Neural-network predictions for materials that may not exist

| crystal | symmetry | case | method | remark | result |
|---|---|---|---|---|---|
| orthorhombic MgNb₂Ta | Cmme | - | ML-r2SCAN meta-GGA | - | incompressibility 112 GPa |
| amorphous Si91B9 oxynitride with 28% N | - | - | ML-r2SCAN+rVV10 | a learned potential made the glass | modulus of elasticity in tension 103 GPa |
| orthorhombic AlInZnZr | Pmmm | (111) slab | ML-r2SCAN meta-GGA | - | surface energy 1.32 J/m^2 |
| Al₀.₅Ga₀.₅As₀.₆₂₅Sb₀.₃₇₅/InP heterojunction on a (001) GaP substrate | - | - | ML-HSE06 + SOC | this method failed a lab check | valence-band edge of the first layer above that of the second layer 0.70 eV |
| Mg4Si3As6Te | R3 | - | ML-HSE06 hybrid DFT | - | formation energy from the elements -0.45 eV per atom |
| a-As₂₂Sn₄Se₇₄ | - | - | ML-r2SCAN+rVV10 | a learned potential made the glass | modulus of elasticity in tension 13.9 GPa |
| tetragonal Cd₇Mg₈PtSn₁₆Y₃₂ | P-4 | - | ML-HSEsol | - | formation energy from the elements -0.64 eV per atom |
| triclinic Ac₃Ga₅O₁₂ | P1 | temperature: 300 | ML-r2SCAN meta-GGA | - | isotropic average of the lattice thermal conductivity tensor at 300 K without isotopic disorder (phonon Boltzmann equation, r2SCAN meta-GGA) 3.14 W m⁻¹ K⁻¹ |
| Cs3TcAs5 | R32 | (0001) surface | ML-r2SCAN+rVV10 | - | ionization energy 2.56 eV |
| Cu2PbGeS4 | Ama2 | - | ML-r2SCAN meta-GGA | - | r2SCAN electronic dielectric constant 8.9 |
| Ag₁₇Bi₈₃ metallic glass | - | - | ML-r2SCAN+rVV10 | a learned potential made the glass | modulus of elasticity in tension 30.6 GPa |
| triclinic C₃AlH₉ | P-1 | - | ML-r2SCAN+rVV10 | - | predicted Eg 5.17 eV |
| hexagonal CsGdSeTe | P6₃mc | - | ML-r2SCAN+rVV10 | - | isotropic average of the lattice thermal conductivity tensor at 300 K without isotopic disorder (phonon Boltzmann equation, r2SCAN meta-GGA) 2.18 W m⁻¹ K⁻¹ |
| tetragonal Al₄Ge₂Lu₂Tc | I4/mmm | (001) slab | an ML model of the study of adsorption in HSE06+D4 (starting from r2SCAN's structures) | - | HSE06-D4 adsorption energy of NH₃ -0.94 eV |
| AlAsP (93.75% P)/Al₀.₆₈₇₅Ga₀.₃₁₂₅As₀.₁₂₅P₀.₈₇₅ heterojunction on a (001) GaAs substrate | - | - | ML-HSE06 + SOC | this method failed a lab check | valence-band edge of the first layer above that of the second layer -0.22 eV |
| In₀.₁₈₇₅Al₀.₈₁₂₅As₀.₃₇₅Sb₀.₆₂₅/AlGaSb (50% Al) heterojunction on a (001) GaSb substrate | - | - | ML-HSE06 + SOC | this method failed a lab check | valence-band edge of the first layer above that of the second layer -0.31 eV |
| tetragonal La₄SiTe₇ | P-4m2 | - | ML-r2SCAN+rVV10 | - | formation energy from the elements -1.52 eV per atom |
| P4/mmm SrNb₄O₆(001)/F-43m AlSb(110) stack | - | - | ML-r2SCAN+rVV10 with HSE06 band edges | this method failed a lab check | electron barrier height 0.91 eV |
| monoclinic Li₃O₄V | C2/m | (130) slab | ML-GGA-PBEsol | - | surface energy 0.53 J/m^2 |
| monoclinic O₁₃Ti₁₀ | C2/m | (20-1) slab | ML-r2SCAN meta-GGA | - | surface energy 1.06 J/m^2 |
| Nb | - | dilute Te solute | ML-r2SCAN meta-GGA | - | solution energy referenced to the solute's elemental chemical potential -0.65 eV |
| HfSiS contact to 1L Bi₂Se₃ | - | - | ML-r2SCAN+rVV10 with HSE06 band edges | this method failed a lab check | electron barrier height -0.56 eV |
| rhombohedral As | R-3m | dilute Ag solute | ML-r2SCAN+rVV10 | - | solution energy referenced to the solute's elemental chemical potential 1.01 eV |
| monoclinic As₂O₉Zr₂ | C2/m | - | ML-r2SCAN meta-GGA | without LO-TO splitting | ω_max(Γ) 997 1/cm |
| W2Si3As3TeS3 | P-6 | - | ML-r2SCAN+rVV10 | - | formation energy from the elements -0.40 eV per atom |
| triclinic Ga₂S₅SrZn | P1 | (001) slab | ML-r2SCAN+rVV10 | - | surface energy 0.64 J/m^2 |
| VB(111)/K(110) interface | - | - | ML-r2SCAN+rVV10 | this method failed a lab check | interfacial cleavage energy 1.16 J/m^2 |
| amorphous 65.8Al₂O₃–24.6GeO₂–9.6P₂O₅ (mol%) | - | - | ML-r2SCAN meta-GGA | a learned potential made the glass | εs 7.8 |
| RuO₂(110) contact to 1L BiOI | - | - | ML-r2SCAN+rVV10 with HSE06 band edges | this method failed a lab check | electron barrier height 0.28 eV |
| W(110) on KBr(001) (rock salt structure) | - | - | ML-r2SCAN+rVV10 with HSE06 band edges | - | electron barrier height 1.99 eV |
| Sr3MgMoO7 | I4mm | - | ML-HSE06 hybrid DFT | - | optical dielectric constant 3.94 |
| tetragonal BaFMgSb | P4/nmm | - | ML-HSE06 hybrid DFT | - | optical dielectric constant 6.29 |